Estimates, from a fitted model

Each compound, then its ML-estimated lattice thermal conductivity [W m⁻¹ K⁻¹]
Lu-Al-Ni-Pt compound Lu₂Al₄Ni₂.₁Pt₀.₉ = 4.38
Cu0.01Bi2Te2.85Se0.15 = 0.78
OsAl2Te = 4.60
CrPS (Pnma) = 10.8
Ag3SnAs7 = 0.92
HfSi₀.₉₃Ge₀.₀₇ = 17.0
lithium nickel antimonide LiNiSb₆ (Im3̄) = 1.79
barium silver telluride BaAg₂Te₂ = 0.498
AlNiSb6 = 2.11
europium nickel ruthenium antimonide Eu₀.₉₆Ni₀.₀₆Ru₃.₉₄Sb₁₁.₉₄ = 1.83
Ru2SnN (Fm-3m) = 7.3
Rb2SnHgS4 = 0.68
Sb2TeI = 0.76
rhodium nickel antimonide Rh₂NiSb₃ (P4̄m2) = 3.39
La-Co-In compound LaCoIn = 3.00
S8SrV6 = 5.1
CoSi₂Te = 10.0
Cu₀.₀₀₉Na₀.₀₀₁Bi₂TeSe₂ = 0.81
potassium calcium arsenide KCaAs = 1.97
gallium nickel antimonide GaNi₃Sb₃ = 3.15
calcium gallium antimonide Ca₅Ga₂Sb₆ = 1.20
Sc₃SnSbTe₇ = 0.96
zinc antimonide ZnSb₃ = 2.35
barium europium osmium antimonide Ba₀.₈₇₄Eu₀.₀₄₆Os₄Sb₁₂.₀₄ = 1.96